1. La$_3$Cu$_4$Sn$_4$ (space group No. 71): ML-DFT-r2SCAN predicted band gap E$_g$ 0.00 eV
2. Ba$_2$LaScS$_5$ (space group No. 36), temperature: 300 K: ML-r²SCAN+rVV10 lattice thermal conductivity without isotope scattering 2.03 W m⁻¹ K⁻¹
3. Os$_2$Si (space group No. 62), Os_Si–Si_Os double antisite, charge: 0: ML-DFT-r2SCAN formation energy of a close antisite pair 2.04 eV
4. interface of LaAl$_{0.75}$Lu$_{0.25}$O$_3$ with AgNbO$_3$ (substrate: SrTiO$_3$(001)): an ML model of a dielectric-dependent hybrid+SOC (remark: this method failed a lab check) CBO (AgNbO$_3$ relative to LaAl$_{0.75}$Lu$_{0.25}$O$_3$) -3.31 eV
5. KCa$_4$V$_3$O$_{12}$ (space group No. 122): ML-DFT-r2SCAN valence-band hole effective mass 12.0 m_0
6. NbB on AlN(10-10): ML-DFT-r2SCAN specific interfacial energy 2.97 J/m^2
7. Cd2InCuTe2Se2 (space group C2/c): ML-HSEsol high-frequency dielectric constant 8.0
8. SiGe with a ZnSiO$_3$ overlayer: ML-r²SCAN with hybrid band edges (remark: a learned potential made the glass; this method failed a lab check) CBO (ZnSiO$_3$ relative to SiGe) 1.40 eV
9. BeInGaS$_4$ (space group No. 82): ML-DFT-HSE06 high-frequency dielectric constant 5.26
10. YZrAu (space group No. 11): ML-PBEsol+SOC ρ(300 K) 82 uOhm cm
11. La$_3$NbO$_7$ (space group No. 63), La vacancy ($\mathrm{V_{La}}$) diffusion, ion charge: 3, path: the easiest: ML-r²SCAN on a learned potential's paths barrier height for migration 1.75 eV
12. distrontium silicide (space group No. 62), $\mathrm{Li_{Sr}}$ center, in the growth limit that most favours this defect: ML-r²SCAN with HSE06 band edges (remark: further charges may be stable) defect formation energy at mid-gap 0.70 eV
13. PtIrTe3 (space group R-3m): ML-DFT-HSE06 predicted band gap E$_g$ 0.00 eV
14. MnPd5 (space group Cmmm): ML-DFT-r2SCAN bulk elastic modulus 170 GPa
15. a-Se$_{54}$Si$_{19}$Te$_{27}$: ML-r²SCAN+D3 (remark: a learned potential made the glass) formation energy per atom -0.18 eV per atom
16. KPd$_2$O$_3$ (space group No. 166): ML-DFT-r2SCAN valence-band hole effective mass 2.28 m_0